A fitted model's guesses

ML-r²SCAN predicts that AlPd₅Ru [P4/mmm, #123] has a C66 of 93 GPa. ML-r2SCAN+rVV10 predicts that Au₂MgGeS₄ [I222, #23] has a C66 of 14 GPa. ML-r²SCAN predicts that CaPd2WAs [I4mm] has a C66 of 49 GPa. ML-r²SCAN gives YBr₄In₄Al₄ [I4/mmm, #139] a C66 of 19 GPa. ML-r2SCAN+rVV10 predicts that In₂AuPd [Cmcm, #63] has a C66 of 28 GPa. ML-r²SCAN gives ScHfSn [P4/nmm] a C66 of 84 GPa. ML-r2SCAN+rVV10 predicts that Al₄Sb₂N₂Ge [C2/m, #12] has a C66 of 43 GPa. ML-r²SCAN gives Ti₄HfN [C2/c, #15] a C66 of 71 GPa. ML-r2SCAN+rVV10 gives C₁₀H₈N₆ [P2₁, #4] a C66 of 8 GPa. ML-r2SCAN+U predicts that MgGe₂O₄ [Pmmn, #59] has a C66 of 27 GPa. ML-r²SCAN gives Ti₈Lu₂Li₅N₃ [C2/c, #15] a C66 of 49 GPa. ML-r2SCAN+U gives VBe₂O₄ [Imma, #74] a C66 of 93 GPa.